# Machine-learning estimates for known or invented materials (not calculations)

Crystal & Symmetry & System & Functional & Remark & Result \\
\hline
Ca3AlP3 & Pnma & Ge on Al's site & ML-r2SCAN with HSE06 band edges & further charges may be stable & ε(+/0) − E$_v$ 1.2 eV \\
InAs/In0.6875Ga0.3125As on GaSb(001) & - & - & ML-HSE06 + spin-orbit coupling & this method failed a lab check & conduction band offset of In$_{0.6875}$Ga$_{0.3125}$As with respect to InAs 0.0 eV \\
bilayer Ta3SeI7 & - & - & ML-r2SCAN+rVV10 & this method failed a lab check & W$_{sep}$ 0.26 J/m2 \\
RuLu$_3$ & P6$_3$/mmc & - & ML-r2SCAN & - & modulus of rigidity 30 GPa \\
bilayer GaTe & - & - & ML-r2SCAN+rVV10 & this method failed a lab check & W$_{sep}$ 0.23 J/m2 \\
Zn$_3$Au$_4$Cu(112) surface & I4/mmm & - & ML-r2SCAN & - & surface energy σ 1.1 J/m2 \\
chromium dioxide & P-1 & - & ML-r2SCAN+U & - & valence-band hole effective mass 2.9 m₀ \\
Ga2Ge2TeSe & R3m & - & ML-r2SCAN & - & modulus of rigidity 19 GPa \\
glassy Si$_{0.39}$Al$_{0.38}$B$_{0.23}$O$_{1.695}$ & - & - & ML-r2SCAN+rVV10 & a learned potential made the glass & density ρ 2.4 g/cm3 \\
glassy Te$_{0.66}$Zr$_{0.34}$O$_2$ & - & - & ML-r2SCAN with HSE06's shift & a learned potential made the glass; this method failed a lab check & estimated Tauc optical gap 3.8 eV \\
C18H12Cl2MnN6 & P-1 & - & ML-r2SCAN+rVV10 & - & estimated bandgap energy 1.3 eV \\
triiron silicide & Fm-3m & - & ML-PBEsol & - & ρ(300 K) 22 μΩ-cm \\